Values estimated by a neural network for possibly hypothetical materials

At the ML-HSE06 hybrid DFT level, HfNb$_{2}$O$_{5}$ in I-4m2 shows a predicted E$_{g}$ of 0.8 eV.

According to ML-HSE06 hybrid DFT, Ba$_{2}$CuCl$_{6}$ in Cmce has a predicted E$_{g}$ of 2.8 eV.

According to ML-HSE06 hybrid DFT, SrSc$_{2}$TiS$_{6}$ in P-3m1 has a predicted E$_{g}$ of 1.3 eV.

At the ML-HSE06 hybrid DFT level, PrPS in Pnma (remark: 4f levels left out) shows a predicted E$_{g}$ of 0.7 eV.

According to ML-HSE06 hybrid DFT, GeSiSe in P4/nmm has a predicted E$_{g}$ of 0.1 eV.

At the ML-HSE06 hybrid DFT level, BeGaSiN$_{3}$ in Pna2$_{1}$ shows a predicted E$_{g}$ of 5.8 eV.

At the ML-HSE06 hybrid DFT level, Rb$_{3}$AmSb$_{2}$O$_{6}$ in P-3m1 shows a predicted E$_{g}$ of 2.6 eV.

According to ML-G0W0 with spin-orbit coupling, K2AgP in Cmcm has a predicted E$_{g}$ of 2.1 eV.

At the ML-evGW0 level, Zn2Ga3At6Cl4 in Pmm2 shows a predicted E$_{g}$ of 2.8 eV.

According to ML-HSE06 hybrid DFT, Ho$_{4}$HfSn$_{7}$S$_{19}$ in R3m (remark: 4f levels left out) has a predicted E$_{g}$ of 0.2 eV.

At the ML-HSEsol level, CsNpSe$_{3}$ in P6$_{3}$/mmc shows a predicted E$_{g}$ of 0.0 eV.

At the ML-DD-RSH-CAM with spin-orbit coupling level, Cd$_{2}$SnTe$_{2}$Se in R3m shows a predicted E$_{g}$ of 1.1 eV.

According to ML-HSE06 hybrid DFT, CsYGe4S10 in P-1 has a predicted E$_{g}$ of 3.3 eV.

According to ML-HSE06 hybrid DFT, Th5CoSb3 in P63/mcm has a predicted E$_{g}$ of 0.0 eV.

According to ML-HSE06 hybrid DFT, SrCaSiSn$_{2}$S$_{6}$ in P2/m has a predicted E$_{g}$ of 2.0 eV.

According to ML-HSE06 hybrid DFT, Zn$_{2}$Te in Pa-3 has a predicted E$_{g}$ of 0.0 eV.

According to ML-HSE06 hybrid DFT, Rb$_{4}$NaBeHgH$_{9}$ in Cmcm has a predicted E$_{g}$ of 3.9 eV.

At the ML-HSE06 hybrid DFT level, Pb$_{2}$AcPaSe$_{6}$ in R3 shows a predicted E$_{g}$ of 2.2 eV.

According to ML-HSE06 hybrid DFT, Mg$_{2}$Al$_{3}$MoSe$_{8}$ in R-3m has a predicted E$_{g}$ of 2.1 eV.

At the ML-HSEsol level, Ba$_{2}$MgAs$_{2}$ in Cmc2$_{1}$ shows a predicted E$_{g}$ of 1.4 eV.

At the ML-HSE06 hybrid DFT level, SbH7ClF3 in P1 shows a predicted E$_{g}$ of 5.7 eV.

According to ML-HSE06 hybrid DFT, Hg$_{3}$AsSe$_{4}$Br in P6$_{3}$mc has a predicted E$_{g}$ of 2.0 eV.

At the ML-DD-r2SCANH with spin-orbit coupling level, Rb$_{2}$S$_{2}$O$_{3}$·H$_{2}$O in C2/m shows a predicted E$_{g}$ of 7.4 eV.

At the ML-HSE06 hybrid DFT level, MnSnGe$_{2}$Br$_{8}$ in P-1 shows a predicted E$_{g}$ of 3.0 eV.